Machine-learning estimates, not calculations

Task: estimate the ML-r2SCAN+rVV10 result for Im-3m Na(110) on R-3m B6As(10-11) (remark: this method failed a lab check: work of separation).
Answer: work of separation 1.75 J/m^2